Properties predicted by machine learning for possibly hypothetical materials:

Formula & Space group & Functional & Remark & Result \\
\hline
O6PtSbY & P-31c, no. 163 & ML-r2SCAN & - & electron effective mass m* 3.2 m₀ \\
Pt2Si(100) (I4/mmm)/NaF(100) (Fm-3m) interface & - & ML-r2SCAN+rVV10 & this method failed a lab check & separation work 0.38 J m⁻² \\